Surrogate-model predictions

We ran surrogate HSE06 on a Ge–Nb defect pair (Ge_Si–Nb_Si) in β-silicon nitride and found that its binding energy (positive if bound) for neutral defects is 0.07 eV.
When a S–Y defect pair (S_O–Y_Ga) in monoclinic gallium oxide is calculated with surrogate HSE06, the binding energy (positive if bound) for S_O× + Y_Ga× ⇌ (S_O-Y_Ga)× is -0.36 eV.
When interstitial Al diffusion in rutile titanium dioxide (q=+1) is calculated with ML-HSE06, the migration barrier is 1.16 eV.
We ran ML-predicted HSE06 on a C–Cu defect pair (C_P–Cu_In) in indium phosphide and found that its binding energy (positive if bound) for C_P′ + Cu_In× + 3 h⁺ ⇌ (C_P-Cu_In)•• is 0.56 eV.
When a K–N defect pair (K_Hf–N_i) in monoclinic hafnium oxide (P2_1/c) is calculated with estimated HSE06, the binding energy (positive if bound) for Fermi energy at the conduction band edge is -1.07 eV.
We ran estimated HSE06 on In on B's site next to interstitial C in cubic BAs (F-43m) and found that its binding energy (positive if bound) for In_B× + C_i× ⇌ (In_B-C_i)× is 0.23 eV.
We ran ML-estimated HSE06 on B on Al's site next to Mn on Al's site in wurtzite AlN (P63mc) (remark: shallow levels aren't counted) and found that its (+/0) charge transition level below the CBM is 4.21 eV.
When La at the C position next to vanadium at the Si position in β-silicon carbide is calculated with surrogate HSE06 (remark: shallow levels aren't counted), the (+/0) charge transition level above the VBM is 1.32 eV.